Surrogate-model predictions

P63/mmc Zr(10-11) grown on R-3m YOF(01-12); estimated r2SCAN+rVV10 (remark: this method failed a lab check: work of separation); work of separation (WoS) 1.6 J m-2
Fd-3m Fe3O4(100) grown on Pnnm RuP2(101); estimated r2SCAN+rVV10 (remark: this method failed a lab check: work of separation); work of separation (WoS) 1.9 J m-2
P63/mmc Ho(0001) grown on C2/c Pd5B2(100); estimated r2SCAN+rVV10; work of separation (WoS) 4 J m-2
Im-3m W(110) on I-42d AgAlTe2(101); estimated r2SCAN+rVV10 (remark: this method failed a lab check: work of separation); work of separation (WoS) 2 J m-2
P6/mmm LaGa2(10-11) on I41/amd Sn(101); estimated r2SCAN+rVV10; work of separation (WoS) 1.6 J m-2
P63/mmc GaS(0001) grown on P63/mmc Na3Sb(0001); estimated r2SCAN+rVV10; work of separation (WoS) 0.4 J m-2
I4/mmm RbAgO(101) grown on I4/mcm Ba3SiO5(110); estimated r2SCAN+rVV10; work of separation (WoS) 1.3 J m-2
Pnma Cr3C(001) grown on Pm-3m HoRh(111); estimated r2SCAN+rVV10; work of separation (WoS) 4 J m-2
Fd-3m NdMg2(111) grown on I41/amd WB(001); estimated r2SCAN+rVV10; work of separation (WoS) 3.1 J m-2
Im-3m Fe(110) grown on P63/mmc SrIn2P2(0001); estimated r2SCAN+rVV10 (remark: this method failed a lab check: work of separation); work of separation (WoS) 2.1 J m-2
P63/mmc Ti2GaC(0001) on Pnma PdSi(111); estimated r2SCAN+rVV10; work of separation (WoS) 4.4 J m-2
Im-3m Fe(110) grown on Fm-3m Rb2PtCl6(111); estimated r2SCAN+rVV10 (remark: this method failed a lab check: work of separation); work of separation (WoS) 1.1 J m-2
Fm-3m TiC(100) grown on I-4 ZnGa2Se4(001); estimated r2SCAN+rVV10 (remark: this method failed a lab check: work of separation); work of separation (WoS) 0.9 J m-2
Fm-3m NaBr(110) on Pm-3m CsPbF3(110); estimated r2SCAN+rVV10; work of separation (WoS) 0.4 J m-2
P6422 TaSi2(0001) grown on P-3m1 BaMg2Sb2(0001); estimated r2SCAN+rVV10 (remark: this method failed a lab check: work of separation); work of separation (WoS) 1.8 J m-2
I4/mmm NbPd3(112) grown on I41md TaP(001); estimated r2SCAN+rVV10; work of separation (WoS) 4.6 J m-2